MgCu2GeSe4 [I-42m, tetragonal] by ML-r²SCAN → estimated volumetric deformation potential of the energy gap -3.65 eV
Ca2IBr3 [Pna21] by ML-r2SCAN+rVV10 → estimated volumetric deformation potential of the energy gap 1.29 eV